Output of a DFT surrogate for materials that may not exist.

Ca$_4$La$_{13}$Zn$_{19}$ [Cmmm] | ML-DFT-r2SCAN (remark: without LO-TO splitting) | top optical phonon 181 cm⁻¹
MgF$_2$ (100) deposited on CuInSe$_2$ (110) | ML-r²SCAN+rVV10 with HSE06 band edges | valence offset (film less substrate) -6.0 eV